Approximate values: calculated results with some random noise added.

The value we adopt for the approximate r2SCAN+rVV10 with HSE06 band edges valence-band offset (SrN₂O₆ minus Li₂Se) of Pa-3 SrN2O6(111) on Fm-3m Li2Se(111) is about -4.82 eV.
Approximate r2SCAN+rVV10 with HSE06 band edges valence-band offset (Mg₃P₂ minus OsAs₂) for Ia-3 Mg3P2(100) on Pnnm OsAs2(101): about -0.70 eV.
For barium triselenide (001) (P-42₁m)/silica(001) (P4₁2₁2), the approximate r2SCAN+rVV10 with HSE06 band edges valence-band offset (BaSe₃ minus SiO₂) is about 3.50 eV.
The valence-band offset (MgF₂ minus FeF₂) obtained with approximate r2SCAN+rVV10 with HSE06 band edges for magnesium fluoride (101) (P4₂/mnm)/iron(II) fluoride (101) (P4₂/mnm) is about -4.61 eV.
Result for indium antimonide (110) (F-43m)/ZrGeTe₄(010) (Cmc2₁), approximate r2SCAN+rVV10 with HSE06 band edges level, valence-band offset (InSb minus ZrGeTe₄): -0.63 eV.
Q: What is the approximate r2SCAN+rVV10 with HSE06 band edges valence-band offset (AlAs minus ZnGa₂O₄) for aluminum arsenide (110) (F-43m)/zinc gallate (110) (Fd-3m)? A: 3.0 eV.
With exchange and correlation described by approximate r2SCAN+rVV10 with HSE06 band edges, the valence-band offset (Zn₂SnO₄ minus MoO₃) for zinc orthostannate (001) (Imma) [spinel (100)]/molybdenum trioxide (100) (Pnma) is about 1.79 eV.
At the approximate r2SCAN+rVV10 with HSE06 band edges level, the valence-band offset (Th₃N₄ minus CaAgP) for R-3m Th3N4(0001) on P-62m CaAgP(0001) is about -2.92 eV.
The valence-band offset (NaF minus ScAuSn) for sodium fluoride (100) (Fm-3m)/ScAuSn(100) (F-43m), according to approximate r2SCAN+rVV10 with HSE06 band edges, is -7.8 eV.
Entry for Fm-3m LiH(100) on P63/mmc Al5C3N(0001): approximate r2SCAN+rVV10 with HSE06 band edges valence-band offset (LiH minus Al₅C₃N) = -1.37 eV.
The valence-band offset (Ge₂As₂Te₅ minus Cs₂P₃) for P-3m1 Ge2As2Te5(0001) on Fmmm Cs2P3(111), according to approximate r2SCAN+rVV10 with HSE06 band edges, is about -0.1 eV.
The entry for F-43m AlP(100) on P4/nmm WO3(001) records the approximate r2SCAN+rVV10 with HSE06 band edges valence-band offset (AlP minus WO₃) as about 1.66 eV.
